Neural-network predictions for possibly hypothetical materials (not first-principles results)

interface between Al(111) and ZnAl₂O₄(001) by ML-r2SCAN+rVV10 with HSE06 band edges -> electron barrier 1.74 eV